InGaP (50% In)/InAlAs (43.75% In) interface, pseudomorphic on MgS0.8125Te0.1875(110) by ML-HSE06 with spin–orbit coupling (remark: this method failed a lab check) -> band offset VBM(In0.5Ga0.5P) − VBM(In0.4375Al0.5625As) -0.16 eV
AlAsP (81.25% P)/AlGaAs (68.75% Al) interface, pseudomorphic on AlAs(001) by ML-HSE06 with spin–orbit coupling (remark: this method failed a lab check) -> band offset VBM(AlAs0.1875P0.8125) − VBM(Al0.6875Ga0.3125As) -0.43 eV
In0.625Al0.1875Ga0.1875As/In0.75Ga0.25As0.125P0.875 interface, pseudomorphic on In0.5625Al0.4375P(001) by ML-HSE06 with spin–orbit coupling (remark: this method failed a lab check) -> band offset VBM(In0.625Al0.1875Ga0.1875As) − VBM(In0.75Ga0.25As0.125P0.875) 0.40 eV
In0.25Ga0.75As0.875Sb0.125/InGaP (68.75% In) interface, pseudomorphic on InP(001) by ML-HSE06 with spin–orbit coupling (remark: this method failed a lab check) -> band offset VBM(In0.25Ga0.75As0.875Sb0.125) − VBM(In0.6875Ga0.3125P) 0.49 eV
Zn0.75Mg0.25Se0.375Te0.625/MgS interface, pseudomorphic on GaAs(001) by ML-HSE06 with spin–orbit coupling (remark: this method failed a lab check) -> band offset VBM(Zn0.75Mg0.25Se0.375Te0.625) − VBM(MgS) 2.40 eV
InGaP (68.75% In)/GaAsP (12.5% P) interface, pseudomorphic on AlAs(001) by ML-HSE06 with spin–orbit coupling (remark: this method failed a lab check) -> band offset VBM(In0.6875Ga0.3125P) − VBM(GaAs0.875P0.125) -0.37 eV
AlAs/SiGe (75% Ge) interface, pseudomorphic on GaAs(001) by ML-HSE06 with spin–orbit coupling (remark: this method failed a lab check) -> band offset VBM(AlAs) − VBM(Si0.25Ge0.75) -1.03 eV
In0.375Al0.0625Ga0.5625As/AlP interface, pseudomorphic on GaAs(001) by ML-HSE06 with spin–orbit coupling (remark: this method failed a lab check) -> band offset VBM(In0.375Al0.0625Ga0.5625As) − VBM(AlP) 1.02 eV